{"compound": "BaY2Mg3", "space_group": "P4/mmm", "method": "ML-r²SCAN", "bulk elastic modulus [GPa]": 31}
{"compound": "YPdAuIn", "space_group": "F-43m", "method": "ML-r²SCAN", "bulk elastic modulus [GPa]": 109}